Q: What does ML-r²SCAN+rVV10 give for a (001) slab of triclinic ZnB2O(OH)6·2H2O [P-1, #2] (from the bulk band edges)?
A: The ionisation energy is 6.8 eV.

Q: What does ML-HSE06 give for a (11-1) slab of monoclinic AuPO4 (gold(III) phosphate) [C2/c, #15] (from the bulk band edges)?
A: The ionisation energy is 8.9 eV.

Q: What does ML-r2SCAN give for a (10-1) slab of monoclinic LuO(OH) (lutetium oxyhydroxide) [P21/m, #11] (from the bulk band edges)?
A: The ionisation energy is 5.6 eV.

Task: estimate the ML-r²SCAN+U result for the (110) surface of RbCdF3 [Pm-3m] (from the bulk band edges).
Answer: ionisation energy 7.8 eV

Q: What does ML-HSE06 give for the (100) surface of FeScO3 [Pna21] (from the bulk band edges)?
A: The ionisation energy is 7.1 eV.

Q: What does ML-HSE06 give for a (010) slab of monoclinic AgZnScTe3 [Cm, #8] (from the bulk band edges)?
A: The ionisation energy is 5.3 eV.

Task: estimate the ML-HSE06 result for a (01-1) slab of triclinic ZnN4O11 [P-1, #2] (from the bulk band edges).
Answer: ionisation energy 9.3 eV

Q: What does ML-r2SCAN give for the (010) surface of Ca2NiTeO6 [P21/c] (from the bulk band edges)?
A: The ionisation energy is 6.9 eV.

Task: estimate the ML-r2SCAN result for a (111) slab of tetragonal In2MoO6 [P42/mnm, #136] (from the bulk band edges).
Answer: ionisation energy 7.3 eV

Q: What does ML-r2SCAN give for a (001) slab of tetragonal Gd2W3O12 (gadolinium tungstate) [P-421m, #113] (from the bulk band edges)?
A: The ionisation energy is 9.2 eV.

Q: What does ML-r2SCAN give for a (110) slab of monoclinic Ba3SrGe6BN11 [P2/c, #13] (from the bulk band edges)?
A: The ionisation energy is 3.7 eV.

Q: What does ML-HSE06 give for a (001) slab of tetragonal NaCuIn2Te4 [I-42m, #121] (from the bulk band edges)?
A: The ionisation energy is 5.0 eV.

Task: estimate the ML-r²SCAN+rVV10 result for a (01-18) slab of rhombohedral GdSbTe3 [R3m, #160] (from the bulk band edges).
Answer: ionisation energy 4.9 eV

Task: estimate the ML-HSE06 result for a (001) slab of tetragonal Cu2MgSiS4 [I-42m, #121] (from the bulk band edges).
Answer: ionisation energy 5.6 eV

Q: What does ML-r2SCAN give for a (131) slab of monoclinic KNb(PO4)2 [C2/m, #12] (from the bulk band edges)?
A: The ionisation energy is 8.4 eV.

Task: estimate the ML-HSE06 result for a (012) slab of monoclinic BiMoO4Cl [P21/m, #11] (from the bulk band edges).
Answer: ionisation energy 8.5 eV

Task: estimate the ML-r2SCAN result for a (101) slab of orthorhombic TaVO5 [Pnma, #62] (from the bulk band edges).
Answer: ionisation energy 9.3 eV

Task: estimate the ML-r²SCAN+U result for the (310) surface of Fe3V2O8 [Cmce] (from the bulk band edges).
Answer: ionisation energy 6.2 eV

Q: What does ML-HSE06 give for a (100) slab of cubic SrTe2 [Pa-3, #205] (from the bulk band edges)?
A: The ionisation energy is 5.4 eV.

Q: What does ML-HSE06 give for a (001) slab of orthorhombic GeF2 (germanium difluoride) [P212121, #19] (from the bulk band edges)?
A: The ionisation energy is 7.2 eV.

Task: estimate the ML-r2SCAN result for the (10-12) surface of ScInWO6 [P-31c] (from the bulk band edges).
Answer: ionisation energy 7.8 eV

Task: estimate the ML-r²SCAN+rVV10 result for a (101) slab of tetragonal RbMg4As3 [P4/mmm, #123] (from the bulk band edges).
Answer: ionisation energy 3.5 eV

Task: estimate the ML-HSE06 result for the (2-1-13) surface of Ba3MgZn2O6 [P3112] (from the bulk band edges).
Answer: ionisation energy 5.1 eV

Task: estimate the ML-r2SCAN result for a (011) slab of monoclinic LiHSeS4 [P21/c, #14] (from the bulk band edges).
Answer: ionisation energy 5.8 eV

Task: estimate the ML-HSE06 result for a (100) slab of orthorhombic RuSiO4 [Pmma, #51] (from the bulk band edges).
Answer: ionisation energy 8.0 eV

Q: What does ML-r2SCAN give for a (11-20) slab of rhombohedral AuBiF6 [R-3, #148] (from the bulk band edges)?
A: The ionisation energy is 8.0 eV.

Task: estimate the ML-r²SCAN+U result for a (0001) slab of hexagonal Ra3TaRu2O9 [P63/mmc, #194] (from the bulk band edges).
Answer: ionisation energy 3.0 eV

Task: estimate the ML-HSE06 result for a (110) slab of monoclinic Ni5O8 [C2/m, #12] (from the bulk band edges).
Answer: ionisation energy 7.0 eV

Task: estimate the ML-HSE06 result for the (20-1) surface of BiMoO4F [C2/m] (from the bulk band edges).
Answer: ionisation energy 7.8 eV

Q: What does ML-r2SCAN give for the (110) surface of AgAlSnS4 [I-4] (from the bulk band edges)?
A: The ionisation energy is 6.7 eV.

Task: estimate the ML-HSE06 result for the (101) surface of LaSmZr2O7 [Imma] (from the bulk band edges) (remark: 4f levels left out).
Answer: ionisation energy 6.7 eV

Q: What does ML-HSE06 give for a (100) slab of tetragonal NH4AgMoO4 [I-4, #82] (from the bulk band edges)?
A: The ionisation energy is 7.0 eV.